# Learned estimates of DFT results (not calculations)

When the neutral Hf vacancy in ordered Hf₀.₅Ti₀.₅O₂ (#65) (Hf-rich limit) is calculated with ML-r²SCAN, the defect formation energy is 15.44 eV. We ran ML-r²SCAN on the neutral Sb vacancy in CuSbS (#198) (Sb-rich limit) and found that its defect formation energy is 0.85 eV. When a neutral S vacancy in AgRhS2 (Pnma) (S-rich) is calculated with ML-r²SCAN+rVV10, the defect formation energy is 2.15 eV. When the neutral O vacancy in titanium pyroarsenate (TiAs₂O₇) (#14) (O-rich limit) is calculated with ML-r²SCAN, the defect formation energy is 1.94 eV. We ran ML-r²SCAN on a neutral Fe vacancy in Ir2FeW (Fm-3m) (Fe-rich) and found that its defect formation energy is 1.41 eV. When the neutral C vacancy in Nb₅In₃C (#193) (C-rich limit) is calculated with ML-r²SCAN, the defect formation energy is 1.53 eV. When the neutral S vacancy in Ho₂TeS₂ (#70) (S-rich limit) is calculated with ML-r²SCAN+rVV10, the defect formation energy is 4.80 eV. When the neutral Ba vacancy in barium monofluorophosphate (BaPO₃F) (#14) (Ba-rich limit) is calculated with ML-r²SCAN, the defect formation energy is 12.51 eV. We ran ML-r²SCAN on a neutral Dy vacancy in Dy3FeGaSe7 (R-3m) (Dy-rich) and found that its defect formation energy is 5.71 eV. We ran ML-r²SCAN+rVV10 on a neutral Cs vacancy in Cs2MgPo2 (Ibam) (Cs-rich) and found that its defect formation energy is 2.97 eV. We ran ML-r²SCAN on a neutral P vacancy in Al6Ga4Si20P15 (P-3m1) (P-rich) and found that its defect formation energy is 3.00 eV. We ran ML-r²SCAN on a neutral O vacancy in Sr2ZnO4 (I4/mmm) (O-rich) and found that its defect formation energy is -0.29 eV.